Estimates, from a fitted model

Columns: ML-estimated formation enthalpy [eV per atom]; ML-estimated thermal conductivity k [W/(m K)]; ML-estimated compression modulus [GPa]; ML-estimated atomic volume Ω [Å³]; ML-estimated shear modulus [GPa]
Gd0.02Er0.98CoO2.968: -2.68 3.85 210 10.16 104
BaLiI3O10: -1.02 0.94 33.6 15.78 18.1
SrF: -2.84 27.6 42.6 22.2 22.9
ZnCr3F11: -2.89 2.40 63 12.11 39.7
Al12CuO19: -3.30 10.3 215 9.25 109
Ni3S: -0.30 11.8 152 11.89 56
NaClO2F2: -1.02 1.11 18.0 14.66 9.2
CrPb5Se8: -0.45 0.52 38.8 26.9 15.6
Y3CuN4: -1.40 6.2 143 13.81 77
Fe2MnSn2: -0.05 6.5 78 16.55 46.9
Hg2C6: 0.50 27.0 44.0 15.74 25.1
Na2Re3Se6: -0.60 1.53 42.6 22.4 18.8
Pt5S4: -0.36 17.0 165 16.63 59
Yb2Tl2Pd2Ru6W3: -0.14 10.6 182 16.71 58
ClC8: 0.07 33.6 51 11.35 40.7
Ga3Pt: -0.47 15.0 116 16.81 44.4
TiGaRh2: -0.88 19.4 212 14.05 86
Na3Pr3TlF13: -3.67 1.37 62 14.61 27.4
Sn3Ir: -0.30 9.1 108 21.8 50
Sb3Ru8: -0.04 13.4 219 15.37 85
CaCoF4: -3.24 2.78 80 12.86 35.9
Si3Mn: -0.22 8.3 143 12.89 116
SiAgO2: -2.07 2.49 71 13.80 30.0
Sc2CdO4: -3.20 7.2 171 12.75 61
MnNb3: -0.05 27.2 196 16.50 61
Ne2Ho3Ni3: -0.62 15.6 83 17.57 31.8
Nd4Br3NO3: -2.99 1.68 59 20.7 29.1
Ho3Zr2Tl8Ga3S17: -1.22 0.54 39.1 24.9 20.6
Cs2LiHoI6: -1.71 0.416 13.6 42.3 7.1
PF3: -2.43 1.72 5.1 17.53 3.73
WN3: 0.03 18.4 108 12.12 65
Sr(BH4)2: -0.36 3.17 24.8 10.14 12.4